At the ML-r2SCAN+rVV10 with HSE06 band edges level, I-42m Zr3GeO8(001) on Pmn21 Te2SO7(010) shows a valence band offset E_v(film) − E_v(substrate) of 1.21 eV.

At the ML-r2SCAN+rVV10 with HSE06 band edges level, the B3 beryllium telluride (111)B/cubic barium stannate (100) interface shows a valence band offset E_v(film) − E_v(substrate) of 2.30 eV.

At the ML-r2SCAN+rVV10 with HSE06 band edges level, the rhombohedral sodium yttrium sulfide (10-14)/cubic perovskite rubidium calcium fluoride (110) interface shows a valence band offset E_v(film) − E_v(substrate) of 4.28 eV.

At the ML-r2SCAN+rVV10 with HSE06 band edges level, P-3m1 TiS2(0001) on Pm-3m BaSnO3(110) shows a valence band offset E_v(film) − E_v(substrate) of 1.62 eV.

At the ML-r2SCAN+rVV10 with HSE06 band edges level, the rhombohedral ZnPdF6(0001)/orthorhombic LiC(101) interface, lattice match 3 shows a valence band offset E_v(film) − E_v(substrate) of -1.99 eV.

At the ML-r2SCAN+rVV10 with HSE06 band edges level, the cubic strontium oxide (100)/AlAsS(010) [Pca2_1] interface shows a valence band offset E_v(film) − E_v(substrate) of 0.59 eV.

At the ML-r2SCAN+rVV10 with HSE06 band edges level, the rhombohedral sodium nitrate (10-14)/tetragonal Ag2BaGeS4(110) interface shows a valence band offset E_v(film) − E_v(substrate) of -3.68 eV.

According to ML-r2SCAN+rVV10 with HSE06 band edges, the orthorhombic strontium zinc oxide (101)/cubic magnesium silicide (111) interface has a valence band offset E_v(film) − E_v(substrate) of -3.25 eV.

At the ML-r2SCAN+rVV10 with HSE06 band edges level, P63/mmc SrAgP(10-10) on Imma MgB7(001) shows a valence band offset E_v(film) − E_v(substrate) of 1.19 eV.

According to ML-r2SCAN+rVV10 with HSE06 band edges, Pbam PbZrO3(001) on P31c Si3N4(10-10) has a valence band offset E_v(film) − E_v(substrate) of -0.74 eV.

According to ML-r2SCAN+rVV10 with HSE06 band edges, the rhombohedral Ca2AsI(0001)/orthorhombic distrontium silicide (100) interface has a valence band offset E_v(film) − E_v(substrate) of -1.60 eV.

According to ML-r2SCAN+rVV10 with HSE06 band edges, the orthorhombic copper antimony disulfide (001)/orthorhombic potassium cuprate(III) (010) interface has a valence band offset E_v(film) − E_v(substrate) of 0.08 eV.